# Neural-network predictions for materials that may not exist

At the ML-r2SCAN+rVV10 level, monolayer MoSe2 on In(001) shows a unrelaxed work of separation of 0.41 J/m².
At the ML-r2SCAN+rVV10 level, the ML WSi2N4/Hf(0001) interface shows a unrelaxed work of separation of 0.31 J/m².
At the ML-r2SCAN+rVV10 level, monolayer SnSe on NiSi2(111) shows a unrelaxed work of separation of 0.98 J/m².
At the ML-r2SCAN+rVV10 level, the ML SnS2/Co(0001) interface shows a unrelaxed work of separation of 3.56 J/m².
According to ML-r2SCAN+rVV10, the ML antimonene/Ru(10-11) interface has a unrelaxed work of separation of 2.75 J/m².
According to ML-r2SCAN+rVV10, the ML MoSi2N4/Bi(0001) interface has a unrelaxed work of separation of 0.24 J/m².
According to ML-r2SCAN+rVV10, the ML SnS2/Hf(10-10) interface has a unrelaxed work of separation of 8.85 J/m².
According to ML-r2SCAN+rVV10, the ML antimonene/Mg(10-10) interface has a unrelaxed work of separation of 0.63 J/m².
According to ML-r2SCAN+rVV10, monolayer ZrNCl on ZrSiSe has a unrelaxed work of separation of 0.23 J/m².
According to ML-r2SCAN+rVV10, the ML h-BN/Y(0001) interface has a unrelaxed work of separation of 1.12 J/m².
According to ML-r2SCAN+rVV10, the ML SnSe2/Al(110) interface has a unrelaxed work of separation of 5.99 J/m².
At the ML-r2SCAN+rVV10 level, monolayer h-BN on Ru(0001) shows a unrelaxed work of separation of 0.46 J/m².
According to ML-r2SCAN+rVV10, the ML BiOI/Cr(110) interface has a unrelaxed work of separation of 0.99 J/m².
At the ML-r2SCAN+rVV10 level, the ML WSi2N4/RuO2(110) interface shows a unrelaxed work of separation of 0.41 J/m².
At the ML-r2SCAN+rVV10 level, the ML PtSe2/Ru(10-10) interface shows a unrelaxed work of separation of 2.58 J/m².
According to ML-r2SCAN+rVV10, the ML PbI2/Ni(100) interface has a unrelaxed work of separation of 1.82 J/m².